Approximate values from a learned model for real and hypothetical materials (not first-principles results):

## rhombohedral MgFeTi(VO4)3 (R3c, no. 161)
ML-r2SCAN+U results
shear modulus: 47.0 GPa

## rhombohedral Pd2CuAu intermetallic (R3, no. 146)
ML-r2SCAN results
shear modulus: 42.8 GPa

## monoclinic CaMn(BO3)2 (C2/c, no. 15)
ML-r2SCAN+U results
shear modulus: 91 GPa

## Tm3ZrN4 (Cmmm)
ML-r2SCAN results
shear modulus: 162 GPa

## hexagonal Sc3Hf2Bi3 intermetallic (P6_3/mcm, no. 193)
ML-r2SCAN results
shear modulus: 37.8 GPa

## orthorhombic BeGaAsTe (I2_12_12_1, no. 24)
ML-r2SCAN+rVV10 results
shear modulus: 44.0 GPa

## orthorhombic PbSi7O16 (Immm, no. 71)
ML-r2SCAN results
shear modulus: 182 GPa

## monoclinic ordered Mg0.5Zn0.5Ti2O4 (Pc, no. 7)
ML-r2SCAN+U results
shear modulus: 68 GPa

## Ti4Be3CN3 (P63/mmc)
ML-r2SCAN results
shear modulus: 198 GPa

## orthorhombic Ba3SnAs2Se (Pbam, no. 55)
ML-r2SCAN+rVV10 results
shear modulus: 19.5 GPa

## Hf3TiMn2 (P4/mmm)
ML-r2SCAN results
shear modulus: 50 GPa

## Ca3PbO4 (Pmn21)
ML-r2SCAN results
shear modulus: 31.2 GPa

## CrCo3Ni2 (C2/m)
ML-r2SCAN results
shear modulus: 96 GPa

## orthorhombic barium scandium zinc oxide (BaSc2ZnO5) (Pnma, no. 62)
ML-r2SCAN results
shear modulus: 73 GPa

## tetragonal ZrTi2Nb intermetallic (I4/mmm, no. 139)
ML-r2SCAN results
shear modulus: 26.9 GPa

## orthorhombic NiRh2 intermetallic (Immm, no. 71)
ML-r2SCAN results
shear modulus: 123 GPa

## hexagonal RbTaW8Se6S12 (P6_3/mmc, no. 194)
ML-r2SCAN+rVV10 results
shear modulus: 22.9 GPa

## hexagonal barium copper oxide (BaCu3O6) (P-62m, no. 189)
ML-r2SCAN results
shear modulus: 23.1 GPa

## rhombohedral lanthanum tantalum carbide (La4Ta3C7) (R-3m, no. 166)
ML-PBEsol results
shear modulus: 91 GPa

## trigonal RbTlGeSe2S (P3, no. 143)
ML-r2SCAN+rVV10 results
shear modulus: 8.0 GPa

## tetragonal scandium platinum aluminum sulfide (Sc2PtAlS) (P4/nmm, no. 129)
ML-r2SCAN results
shear modulus: 47.2 GPa

## triclinic C16H13NO3 (P-1, no. 2)
ML-r2SCAN+rVV10 results
shear modulus: 5.6 GPa

## triclinic ordered HgTe0.5Se0.5 (P1, no. 1)
ML-r2SCAN+rVV10 results
shear modulus: 10.2 GPa

## Sc2PdAl3 (R-3m)
ML-r2SCAN results
shear modulus: 72 GPa